ML estimates for possibly hypothetical materials

Calculations on the (001) surface of Na3SbTe4 (space group Pnma) with ML-r²SCAN+rVV10 yield an E<sub>surf</sub> of 0.27 J m⁻². With ML-r2SCAN, we obtain for the PbGe<sub>5</sub>Se<sub>12</sub>(011) surface (space group P2) an E<sub>surf</sub> of 0.26 J m⁻². Calculations on the Li<sub>11</sub>Ge<sub>10</sub>(101) surface (space group I4/mmm) with ML-r2SCAN yield an E<sub>surf</sub> of 0.58 J m⁻². Calculations on the HoFePd<sub>6</sub>(110) surface (space group P4/mmm) with ML-r2SCAN yield an E<sub>surf</sub> of 1.73 J m⁻². With ML-r2SCAN, we obtain for the NaGa<sub>4</sub>F<sub>12</sub>(110) surface (space group Im-3) an E<sub>surf</sub> of 0.36 J m⁻². With ML-r2SCAN, we obtain for the (10-10) surface of Er-Fe-Co compound ErFe3Co2 (space group P6/mmm) an E<sub>surf</sub> of 2.09 J m⁻². With ML-r²SCAN+rVV10, we obtain for the ordered In<sub>0.5</sub>Ga<sub>0.5</sub>AgTe<sub>2</sub>(101) surface (space group I-42d) an E<sub>surf</sub> of 0.41 J m⁻². With ML-r2SCAN, we obtain for the Zr<sub>2</sub>InAu<sub>4</sub>(101) surface (space group Imm2) an E<sub>surf</sub> of 1.28 J m⁻². Calculations on the ordered AlAs<sub>0.2</sub>P<sub>0.8</sub>(010) surface (space group Cmc2<sub>1</sub>) with ML-r²SCAN+rVV10 yield an E<sub>surf</sub> of 1.03 J m⁻². Calculations on the CsKSiBi(010) surface (space group Pbcm) with ML-r²SCAN+rVV10 yield an E<sub>surf</sub> of 0.25 J m⁻². Calculations on the Pd<sub>8</sub>Au<sub>2</sub>Te(130) surface (space group C2/m) with ML-r2SCAN yield an E<sub>surf</sub> of 1.26 J m⁻². With ML-PBEsol, we obtain for the vanadium aluminum carbide(0001) surface (space group P6<sub>3</sub>/mmc) an E<sub>surf</sub> of 2.64 J m⁻². Calculations on the Ti<sub>2</sub>Nb<sub>4</sub>C<sub>3</sub>P<sub>3</sub>(101) surface (space group C2/c) with ML-r2SCAN yield an E<sub>surf</sub> of 1.80 J m⁻². With ML-r2SCAN, we obtain for the HP-LaPtSn(10-11) surface an E<sub>surf</sub> of 1.07 J m⁻². With ML-r2SCAN, we obtain for the LaSnSc<sub>5</sub>(100) surface (space group P4/mmm) an E<sub>surf</sub> of 1.07 J m⁻². With ML-r2SCAN, we obtain for the ZrIrSi(331) surface (space group F-43m) an E<sub>surf</sub> of 1.56 J m⁻².